trigonal hafnium molybdate (space group P-31c), point defect Cl_O / ML-HSE06 (remark: further charges may be stable) / (0/+) charge transition level above the VBM: 3.6 eV
Ag2CdSnTe4 (space group I-4) / ML-HSE06 with spin-orbit coupling / estimated E_g: 0.6 eV